# A fitted model's guesses for materials that may not exist (not simulated directly)

Task: estimate the ML-r2SCAN with HSE06 band edges result for ZrNi2Si2 on Si(001), with segregated Bi (remark: this method failed a lab check).
Answer: barrier height Φ<sub>Bn</sub> 0.41 eV

Q: What does an ML model of the study of adsorption in HSE06 (starting from r2SCAN's structures) give for the orthorhombic B1 La1(0 1 1) surface (Cmcm)?
A: The H adsorption energy (HSE06) is -0.90 eV.

Task: estimate the ML-hybrid DFT (HSE06) result for RuAl2SnN4 (I-42m).
Answer: predicted energy gap 0.56 eV

Q: What does ML-DFT (r2SCAN) give for Ni2Si on GaN(000-1)?
A: The interface energy per unit area is 2.00 J/m^2.

Q: What does ML-r2SCAN+rVV10 give for Ag/In site exchange in tetragonal AgInS<sub>2</sub> (AIS) (I-42d) (charge: 0)?
A: The antisite pair formation energy (nearby sites) is 1.23 eV.

Task: estimate the ML-BEEF-vdW, on RPBE's structures result for the Chevrel-phase Mo<sub>3</sub>Se<sub>4</sub>(2-1-16) surface.
Answer: BEEF-vdW hydrogen adsorption energy E<sub>ads</sub> 0.22 eV

Task: estimate the ML-DFT (r2SCAN) result for rhombohedral Co1 Pd4 Sb1 Sc3 Te3 (R3m).
Answer: predicted energy gap 0.00 eV

Task: estimate the ML-DFT (r2SCAN) result for orthorhombic B2 Co1 Sc1 (Cmcm).
Answer: predicted energy gap 0.00 eV

Q: What does ML-r2SCAN with HSE06 band edges give for C at the O position in zircon (ZrSiO<sub>4</sub>) (remark: further charges may be stable)?
A: The (0/-) acceptor level above the valence band is 3.37 eV.

Task: estimate the ML-DFT (r2SCAN) result for amorphous SiO<sub>2</sub>/HfO<sub>2</sub> with a mixed-oxide dipole layer (50% Ga, 50% Sn) (remark: a learned potential made the glass; this method failed a lab check; the HfO2 is largely crystalline).
Answer: Vth change 0.045 V

Task: estimate the ML-r2SCAN+rVV10 result for the 1L BiOI/RuAl(110) interface.
Answer: rigid work of separation 0.70 J/m^2

Q: What does ML-DFT (r2SCAN) give for the (1 1 0) face of cubic Mg<sub>2</sub>FeH<sub>6</sub> (magnesium iron hexahydride) (Fm-3m) (from the bulk band edges)?
A: The ionisation energy is 5.61 eV.

Task: estimate the ML-DFT (r2SCAN) result for CaLa2HfP4 (P2/m).
Answer: plasma frequency ω<sub>p</sub> 1.30 eV

Task: estimate the ML-hybrid DFT (HSE06) result for MgAg3Sb3F20 (P-4m2).
Answer: predicted energy gap 3.66 eV

Q: What does ML-r2SCAN, from the Fermi surface give for orthorhombic Nb1 Ni1 (Pnma)?
A: The ⟨ω<sub>p</sub>⟩ is 3.67 eV.

Q: What does ML-r2SCAN with HSE06's shift give for amorphous Y–Al–Zr–Hf–O–N (25.2 at.% Y, 7.6 at.% Al, 4 at.% Zr, 3.2 at.% Hf, 52.8 at.% O and 7.2 at.% N) (remark: a learned potential made the glass; this method failed a lab check)?
A: The predicted optical band gap (Tauc) is 4.16 eV.